Properties predicted by machine learning for possibly hypothetical materials (not simulated directly)

According to ML-r2SCAN, SiAlTaOx glass (Si:Al:Ta = 81:14:5) (remark: a learned potential made the glass) has a formation energy of -2.93 eV/atom.
According to ML-r2SCAN, Mg₀.₄₈Al₀.₃₃La₀.₁₁Si₀.₀₈Ox glass (remark: a learned potential made the glass) has a formation energy of -3.07 eV/atom.
According to ML-r2SCAN, Al₀.₅₃Si₀.₃₅Ta₀.₁₂Ox glass (remark: a learned potential made the glass) has a formation energy of -3.01 eV/atom.
According to ML-r2SCAN, amorphous Al68Y19Si13 oxide (remark: a learned potential made the glass) has a formation energy of -3.24 eV/atom.
According to ML-r2SCAN, Al₀.₆₅La₀.₁₉Si₀.₁₁Ti₀.₀₅Ox glass (remark: a learned potential made the glass) has a formation energy of -3.26 eV/atom.
At the ML-r2SCAN+D3 level, As–Te–S glass (27 at.% As, 19 at.% Te and 54 at.% S) (remark: a learned potential made the glass) shows a formation energy of 0.00 eV/atom.
At the ML-r2SCAN+D3 level, amorphous Ge29Te28Sb12S31 (remark: a learned potential made the glass) shows a formation energy of -0.10 eV/atom.
According to ML-r2SCAN+D3, amorphous As27Te58Se15 (remark: a learned potential made the glass) has a formation energy of 0.09 eV/atom.